# ML estimates for possibly hypothetical materials (not first-principles results)

ML-r²SCAN run on SrRhIrB2 (P4/nmm, tetragonal) finished: RMS Fermi velocity = 5.26 ×10⁵ m/s
ML-r²SCAN run on La3Hf3As4P4Au8 (Cmc21, orthorhombic) finished: RMS Fermi velocity = 4.25 ×10⁵ m/s
ML-r²SCAN run on YAlSi (P63/mmc) finished: RMS Fermi velocity = 6.24 ×10⁵ m/s
ML-r²SCAN run on Al2Zn4CoCu15Ir2 (P4bm, tetragonal) finished: RMS Fermi velocity = 5.41 ×10⁵ m/s
ML-r2SCAN+rVV10 run on Cr4ReGe3Te6S8 (C2/m) finished: RMS Fermi velocity = 3.01 ×10⁵ m/s
ML-r²SCAN run on ScNi4In (F-43m, cubic) finished: RMS Fermi velocity = 2.89 ×10⁵ m/s
ML-r²SCAN run on Dy4Si3Te (Amm2, orthorhombic) finished: RMS Fermi velocity = 4.34 ×10⁵ m/s
ML-r²SCAN run on Hf2Nb4S3C3 (C2/c, monoclinic) finished: RMS Fermi velocity = 5.06 ×10⁵ m/s
ML-r²SCAN run on Au2MnRu5 (I4/mmm, tetragonal) finished: RMS Fermi velocity = 4.01 ×10⁵ m/s
ML-r²SCAN run on CaLaPd4Al2 (P-6m2, hexagonal) finished: RMS Fermi velocity = 6.34 ×10⁵ m/s
ML-r²SCAN run on DyZr3CN (I4/mmm, tetragonal) finished: RMS Fermi velocity = 3.35 ×10⁵ m/s
ML-r²SCAN run on Co2Ni7Sc2 (C2/m, monoclinic) finished: RMS Fermi velocity = 2.60 ×10⁵ m/s
ML-r²SCAN run on Ba3CaB24 (P4/mbm, tetragonal) finished: RMS Fermi velocity = 3.39 ×10⁵ m/s
ML-r²SCAN run on Sc2Al4Pt2B (I4/mmm, tetragonal) finished: RMS Fermi velocity = 5.01 ×10⁵ m/s
ML-r²SCAN run on MoNbNi14 (Pm, monoclinic) finished: RMS Fermi velocity = 1.53 ×10⁵ m/s
ML-r²SCAN run on Ba3Sr28In11Ga4Pd2 (Pmma) finished: RMS Fermi velocity = 1.98 ×10⁵ m/s